Estimated by a model fitted to DFT

Sr2SnS4(010) [Ama2] with an YPd3(110) [Pm-3m] overlayer
functional: estimated r²SCAN+rVV10
remark: this method failed a lab check: work of separation
W_sep: 1.3 J/m²